Task: estimate the ML-r2SCAN+rVV10 result for a (011)-oriented surface of PbTaO3F (space group P21/c, no. 14).
Answer: specific surface energy 0.67 J/m^2

Q: What does ML-r2SCAN+U+rVV10 give for a (112)-oriented surface of Rb2NiCl4 (space group I4/mmm, no. 139)?
A: The specific surface energy is 0.30 J/m^2.

Q: What does ML-r2SCAN+U give for the (001) surface of CaSr5Fe2Ga2O12 (space group Amm2)?
A: The specific surface energy is 0.91 J/m^2.

Task: estimate the ML-r2SCAN+U result for a (100)-oriented surface of YFeSc2O6 (space group Pna21, no. 33).
Answer: specific surface energy 1.40 J/m^2

Q: What does ML-r2SCAN+rVV10 give for a (101)-oriented surface of MgTiIn2 (space group P4/mmm, no. 123)?
A: The specific surface energy is 1.20 J/m^2.

Task: estimate the ML-GGA-PBEsol result for a (20-23)-oriented surface of ZnTi3N2 (space group P63/mmc, no. 194).
Answer: specific surface energy 2.08 J/m^2

Task: estimate the ML-r²SCAN result for a (01-15)-oriented surface of Nb7Cr (space group R-3m, no. 166).
Answer: specific surface energy 2.37 J/m^2

Task: estimate the ML-r²SCAN result for the (311) surface of NdNb4Pd (space group F-43m).
Answer: specific surface energy 1.81 J/m^2

Q: What does ML-r2SCAN+rVV10 give for a (100)-oriented surface of RhAg (space group P4/mmm, no. 123)?
A: The specific surface energy is 1.90 J/m^2.

Task: estimate the ML-r²SCAN result for a (10-10)-oriented surface of SrLa2Ge6 (space group P6/mmm, no. 191).
Answer: specific surface energy 0.54 J/m^2

Task: estimate the ML-r²SCAN result for a (001)-oriented surface of C14H13NO4S (space group P21, no. 4).
Answer: specific surface energy 0.05 J/m^2

Task: estimate the ML-r²SCAN result for a (001)-oriented surface of Rb2PdPt (space group P21/m, no. 11).
Answer: specific surface energy 0.16 J/m^2